Machine-learning estimates, not calculations

With ML-predicted HSE06, we obtain for substitutional beryllium on the silicon sublattice next to an oxygen atom at an interstitial site in β-Si3N4 a complex binding energy, Be_Si(-2) + O_i(-2) → Be_Si–O_i(-4) of -1.53 eV.
With ML-HSE06, we obtain for the nearest-neighbour pair of Al on the Hf sublattice and a single Fe atom replacing Zr in Hf0.5Zr0.5O2 in hafnia's polar orthorhombic form, with Hf and Zr in alternate (001) planes (remark: shallow levels aren't counted) a 0/-1 thermodynamic level (from VBM) of 1.23 eV.
With ML-HSE06, we obtain for the nearest-neighbour configuration of O occupying one N site and one C atom in an interstitial position in wurtzite GaN a binding energy for all-neutral constituents of 1.45 eV.
With estimated hybrid DFT (HSE06), we obtain for Ga on Ge's site next to vanadium (V, which isn't a vacancy) on Ge's site in diamond-cubic Ge [Fd-3m] a binding energy (positive if they attract) (Fermi level at the valence band's top) of 0.5 eV.
With surrogate r2SCAN, we obtain for Co_int^+1 in ZnO (wurtzite) a hopping barrier for long-range diffusion of 0.77 eV.
Calculations on the W-on-In substitution and interstitial Li on neighbouring sites in zinc-blende InP with estimated HSE06 yield a reaction energy gain for W_In(+1) + Li_i(+1) → W_In–Li_i(+2) of -0.16 eV.
With ML-HSE06, we obtain for gallium replacing a boron atom next to an extra, interstitial copper atom in cubic BN a charge-conserving binding energy for Ga_B(0) + Cu_i(+2) → Ga_B–Cu_i(+2) of 0.21 eV.
Calculations on Ba on Zr's site next to Ga on Zr's site in monoclinic ZrO2 [P21/c] with ML-HSE06 yield a binding energy in the neutral charge state of 1.72 eV.